Values estimated by a neural network for possibly hypothetical materials (not calculations).

CdSiO₃ (cadmium metasilicate) (space group I4₁/a) was studied in ML-r²SCAN+U shifted to the HSE06 gap, where its ideal solar cell efficiency η (thickness L = 0.5 μm, direct absorption) equals 0.0 %.
Within ML-r²SCAN shifted to the HSE06 gap, Na₃VOS₃ (space group Cmc2₁) is found to have an ideal solar cell efficiency η (thickness L = 0.5 μm, direct absorption) of 4.6 %.
Within ML-r²SCAN shifted to the HSE06 gap, Ca₉O₂F₁₄ (space group P3̄) is found to have an ideal solar cell efficiency η (thickness L = 0.5 μm, direct absorption) of 0.0 %.
Within ML-r²SCAN+U shifted to the HSE06 gap, Mn₂Sb₂O₇ (manganese pyroantimonate) (space group C2/m) is found to have an ideal solar cell efficiency η (thickness L = 0.5 μm, direct absorption) of 8.7 %.
Within ML-r²SCAN shifted to the HSE06 gap, PbSi₂O₅ (space group Pnma) is found to have an ideal solar cell efficiency η (thickness L = 0.5 μm, direct absorption) of 0.0 %.
Within ML-r²SCAN shifted to the HSE06 gap + SOC, Na₃Li₉PoH₄S₃ (space group Pm3̄m) is found to have an ideal solar cell efficiency η (thickness L = 0.5 μm, direct absorption) of 0.8 %.
CaMnTaO5 (space group C2/c) was studied in ML-r²SCAN+U shifted to the HSE06 gap, where its ideal solar cell efficiency η (thickness L = 0.5 μm, direct absorption) equals 2.4 %.
TeRb₃H₂Sn₂ (space group Pm) was studied in ML-r²SCAN shifted to the HSE06 gap + SOC, where its ideal solar cell efficiency η (thickness L = 0.5 μm, direct absorption) equals 21.4 %.
Within ML-r²SCAN+rVV10 shifted to the HSE06 gap, K₂SmSc₂Te₃Se₃ (space group P1̄) is found to have an ideal solar cell efficiency η (thickness L = 0.5 μm, direct absorption) of 18.1 %.
Within ML-r²SCAN shifted to the HSE06 gap, NaReSiO₆ (space group C2/c) is found to have an ideal solar cell efficiency η (thickness L = 0.5 μm, direct absorption) of 0.7 %.
Ga2RuO5 (space group P-1) was studied in ML-r²SCAN shifted to the HSE06 gap, where its ideal solar cell efficiency η (thickness L = 0.5 μm, direct absorption) equals 20.2 %.
Within ML-r²SCAN shifted to the HSE06 gap, Rb₃Ba₆TbCr₆H₃₆ (space group I4/mmm) is found to have an ideal solar cell efficiency η (thickness L = 0.5 μm, direct absorption) of 0.3 %.